All results below come from a machine-learned surrogate that estimates what the named method would give; none is a calculation or measurement. Some random noise has been added.

Going by ML-estimated HSE06, the interstitial trapping energy for the complex formed when an interstitial Li atom joins a complex of one vacancy and two Ga on adjoining lattice sites in germanium (remark: all defects neutral) should be about 1.3 eV.
Within the ML-estimated HSE06 approximation, the pair stabilization energy (energy saved by combining two neutral defects into a neutral complex) for substitutional P on the Sb site in the first coordination shell of substitutional In on the Ga site in GaSb takes the value about 0.6 eV.
For a complex of Ru at a site normally held by Sn and a single Ta interstitial at nearest-neighbour separation in SnO (P4/nmm), the neutral complex binding energy at the ML-estimated HSE06 level of theory is 2.1 eV.
ML-estimated r2SCAN | the Ni3Ge (Cu3Au type)/Si(110) heterointerface hosting an extra Ta atom between lattice sites (remark: an idealized interface) | interfacial segregation energy | about -2.44 eV
System: the vacancy-dopant cluster In2V in Si (Fd-3m) with a single Fe interstitial attached (remark: all defects neutral); functional: ML-estimated HSE06; stepwise interstitial binding energy: 2.4 eV.
[ML-estimated HSE06] The pair binding energy for Pt substituting for Al immediately neighbouring the Br_O substitutional defect in α-Al2O3 (remark: all defects neutral) is about 1.3 eV.
System: Al2O3(100) (β-gallia structure) covered first with 4.1 atoms/nm² of O and then with Sb(0001) (remark: this method failed a lab check: a work of adhesion's change between two substrates); functional: ML-estimated r2SCAN+rVV10; separation energy per unit area (after relaxation, impurity kept on the side that minimizes the energy): 0.6 J/m2.
With ML-estimated HSE06, the complex binding energy (sum of the two neutral formation energies minus that of the neutral pair) for Ga2O3 (C2/m) with Fe on the Ga sublattice sitting right next to the Te-on-O substitution is about 0.06 eV.
Applied to the Se_Si substitutional defect at the buried interface of Nb3Ge-covered Si(001) (remark: an idealized interface), ML-estimated r2SCAN gives the interface segregation energy as -1.53 eV.
Evaluating the defect-pair binding energy (all species neutral, positive for attraction) for silicon with interstitial Mo sitting right next to Zn on a host lattice site with ML-estimated HSE06 gives 2.23 eV.
For a system consisting of the Sb(0001)/MnP-type NiSi(011) boundary decorated with N at a dose of 9.1e14 cm^-2 (remark: not checked against measurements), the ML-estimated r2SCAN relaxed interfacial work of separation is 0.5 J/m2.
According to ML-estimated r2SCAN, the impurity-modified work of separation for the Cd(0001)/B-ended aluminium diboride-type NbB2(0001) stack with 5.2 S atoms per square nanometre between the layers (remark: not checked against measurements) equals 0.6 J/m².
ML-estimated HSE06 neutral binding energy (referenced to the two isolated neutral defects, positive if pairing is favoured) for a single Cr atom replacing Ge immediately neighbouring interstitial Hf in SiGe (F-43m): 2.63 eV.
Within ML-estimated r2SCAN+rVV10, the relaxed work of separation for TiN(001) in contact with anti-CdI2-type Ta2C(01-11) across an interface containing 2.9e14 atoms/cm² of H (remark: this method has passed no lab check, and failed one on pairs that react) comes to 2.33 J/m².
The ML-estimated r2SCAN+rVV10 prediction for the work of separation (relaxed separated slabs minus the joined interface, per unit area, with the impurity on its preferred side) of YOF(0001) (rhombohedral oxyfluoride structure) coated with Pt(111), with S at an areal density of 9.2 nm^-2 at the boundary (remark: this method failed a lab check: a work of adhesion's change between two substrates) is 0.5 J/m2.
For a substitutional Te atom at the Si(110) face beneath a layer of PtSn4 (remark: an idealized interface), ML-estimated r2SCAN gives the interface segregation energy (referenced to the dopant inside the semiconductor, negative if the best interface site attracts it) as -2.39 eV.
The binding energy (energy released when two neutral defects form a neutral pair) obtained with ML-estimated HSE06 for the nearest-neighbour pair of Ga occupying one Ge site and an extra O atom between lattice sites in SiGe (F-43m) is 0.23 eV.
